Learned estimates of DFT results for possibly hypothetical materials

Within ML-r²SCAN+rVV10, Ba$_6$YNb$_2$SnI$_6$ (R3m) is found to have an ω$_p$ of 1.14 eV. Mn$_4$Cu$_5$NiPt$_{14}$ (R$\bar{3}$m) was studied in ML-r²SCAN, where its ω$_p$ equals 3.84 eV.